# ML estimates for known or invented materials (not simulated directly)

crystal & space group & theory & result \\
\hline
Ba$_{4}$GaFe$_{7}$B$_{8}$O$_{28}$ & #155 & ML-r2SCAN+U and HSE06 & electronic permittivity 3.60 \\
K$_{3}$AgCu$_{2}$F$_{9}$ & #164 & ML-DFT-HSE06 & estimated band gap 0.00 eV \\